## Ba2YSb [Fm-3m]
ML-r²SCAN+rVV10 results
vibrational zero-point energy: 14.3 meV per atom

## KTa₄BiBr₈O₄F₈ [#2]
ML-DFT-r2SCAN results
electron effective mass m_e* along the c direction: 3.8 m0

## Ca₃Ir₇B₂ [#166]
ML-DFT-r2SCAN results
transport spin polarization: 4 %

## K₂Ge₉AsH₂F₄₄ [#2]
ML-DFT-r2SCAN results
predicted lowest direct bandgap: 2.41 eV

## Rb2NaRh3F12 [R-3m]
ML-r²SCAN shifted to the HSE06 gap results
n (E ∥ c, λ = 589 nm): 1.64

## NiHf₂ [#64]
ML-DFT-r2SCAN results
vibrational free energy at 50 K: 22.3 meV per atom

## In6Sb2C [Fm-3m]
ML-DFT-r2SCAN results
ε_2 at 1.25 eV excluding the intraband (Drude) term: 46.6

## ZrAlSi3 [Cmmm]
ML-DFT-r2SCAN results
N(E_F): 0.305 per eV per atom

## NbInTcO₆ [#9], T = 300 K
ML-DFT-r2SCAN results
phonon thermal diffusivity: 2.41 mm²/s

## Rh₂PtGa₃ [#123]
ML-DFT-r2SCAN results
absorption cross section per unit volume of a small sphere in water from 400 to 700 nm: 18.7 μm²/μm³

## Y₂Si₂O₇(111) covered by Co(0001)
ML-r²SCAN+rVV10 results
interfacial distance: 1.67 Å

## Y₆LaAs₂Se₃ [#12]
ML-r²SCAN+rVV10 results
lowest Drude plasma frequency: 2.57 eV

## K₄HgV₅O₁₅Cl [#75]
ML-r²SCAN + spin-orbit coupling results
conduction-band spin splitting Δ_c: 0.0 meV

## YPdAg [#62]
ML-DFT-r2SCAN results
reflectance at 550 nm: 48.4 %

## ZnLu₂As₂O₇ [#155], (101̄1)-oriented surface
ML-DFT-r2SCAN results
directionally averaged tensile surface stress: 0.05 N/m

## Ir₃PdPt₂In₃ [#189]
ML-DFT-r2SCAN results
reflectance at 633 nm: 60.5 %